formula  space group  method  remark  predicted band gap [eV]
monoclinic Sb$_2$MoO$_8$  Cm, no. 8  ML-DFT-HSE06  -  2.86
Mg9Zn3In8Te24  P-1  ML-DFT-HSE06  -  1.92
Ga3Si2Ir5Se8S3  C2/c  ML-HSEsol  -  1.44
monoclinic LiAc(CN$_2$)$_2$  P2$_1$/m, no. 11  ML-DFT-HSE06  -  4.48
monoclinic Si$_{10}$H$_{15}$Br$_2$Cl$_3$O  P2$_1$, no. 4  ML-DFT-HSE06  -  4.20
orthorhombic Sc$_3$Al$_{14}$As$_{16}$P  Cmc2$_1$, no. 36  ML-HSE06 with spin-orbit coupling  -  1.75
monoclinic NiMo$_2$O$_7$  P2$_1$/c, no. 14  ML-GW (G0W0@r2SCAN)  -  3.86
tetragonal KTlAl$_2$TeS$_3$  P4/mbm, no. 127  ML-DFT-HSE06  -  2.40
tetragonal BaLa$_4$ON$_4$  I4/m, no. 87  ML-DFT-HSE06  -  1.17
orthorhombic Cs$_2$FeV$_2$O$_6$Br$_2$  Cmm2, no. 35  ML-DFT-HSE06  -  2.73
trigonal bismuth tungstate  P321, no. 150  ML-DFT-HSE06  -  3.47
Li4BiSbO6  C2  ML-DFT-HSE06  -  3.68
orthorhombic Ni$_4$Pt$_4$F$_{27}$  Ibam, no. 72  ML-DFT-HSE06  -  0.00
rhombohedral SmNa$_3$Te$_3$  R$\bar{3}$, no. 148  ML-DD-RSH-CAM  4f levels left out  3.11
triclinic CsPSSe$_2$  P$\bar{1}$, no. 2  ML-DFT-HSE06  -  2.70
orthorhombic Mg$_2$TaN$_3$  Imm2, no. 44  ML-DD-r2SCANH with spin-orbit coupling  -  2.33